Approximate values from a learned model for possibly hypothetical materials (not first-principles results).

We ran ML-r²SCAN on non-crystalline La-Al-Si-O (cation ratio La:Al:Si = 39:35:26) (remark: a learned potential made the glass) and found that its static dielectric constant is 13.4.
We ran ML-r²SCAN on non-crystalline Si-P-Al-O (cation ratio Si:P:Al = 70:16:14) (remark: a learned potential made the glass) and found that its static dielectric constant is 4.09.
We ran ML-r²SCAN on non-crystalline Si15.4Y13.4B11.7O41.7N17.9 (remark: a learned potential made the glass) and found that its static dielectric constant is 10.1.
We ran ML-r²SCAN on amorphous La74In21Bi5 oxide (remark: a learned potential made the glass) and found that its static dielectric constant is 24.4.